Machine-learned estimates follow: all values approximate what the named method would give, and none is a calculation or measurement. Some random noise has been added.

Entry for an extra Pt atom between lattice sites placed at the ZrC-on-Si(111) interface (remark: an idealized interface): surrogate r2SCAN bulk-to-interface transfer energy (dopant energy at the best interface site minus that in the semiconductor) = about -2.03 eV.
The table lists the surrogate r2SCAN solute segregation energy (energy with the dopant at its preferred interface site less that with it in the semiconductor) for interstitial Co at the interface that SiGe(001) forms with amorphous Al0.6Hf0.4O1.7 (remark: an idealized interface; a learned potential made the glass) as -0.4 eV.
For the Al_Si substitutional defect at the interface of Si(110) with an overlayer of ZrVSi (remark: an idealized interface), the segregation energy (minimum dopant energy over interface sites minus its energy within the semiconductor) expected from surrogate r2SCAN is about -1.7 eV.
What does surrogate r2SCAN give for the best-site segregation energy (interface minus semiconductor interior) of the vanadium interstitial at the interface between C49-TiSi2 (C49) and Ge(110) (remark: an idealized interface)? -3.7 eV.
Entry for the F_i defect at the Si(111) face beneath a layer of VIr (remark: an idealized interface): surrogate r2SCAN best-site segregation energy (interface minus semiconductor interior) = -1.7 eV.
